Estimates for ideal, clean interfaces

F-43m BN(100) on Pca21 HfO2(100) by estimated r²SCAN+rVV10 => work of separation 5 J/m2
P4/nmm InBi(102) on P63/mmc MoS2(0001) by estimated r²SCAN+rVV10 (remark: this method failed a lab check: work of separation) => work of separation 0.3 J/m2
Pnma BaCO3(001) on 6H SiC(0001)B by estimated r²SCAN+rVV10 => work of separation 1.5 J/m2
CuTe(001)/PtSi(011) interface by estimated r²SCAN+rVV10 => work of separation 0.6 J/m2
Hf₃Si₂(100)/Na₄OI₂(001) interface by estimated r²SCAN+rVV10 (remark: this method failed a lab check: work of separation) => work of separation 0.5 J/m2
Rb₂HgO₂(001)/CaHI(001) interface by estimated r²SCAN+rVV10 => work of separation 0.2 J/m2
CaO₂(001)/WS₂(0001) interface by estimated r²SCAN+rVV10 => work of separation 0.4 J/m2
ScPt(111)/Co₂FeAl(111) interface by estimated r²SCAN+rVV10 => work of separation 3.5 J/m2